Machine-learning estimates, not calculations

Calculations on a complex of oxygen-site arsenic and hafnium-site phosphorus in ferroelectric orthorhombic HfO₂ with ML-estimated HSE (remark: shallow levels aren't counted) yield a transition level above valence band (0/-2) of 4.58 eV.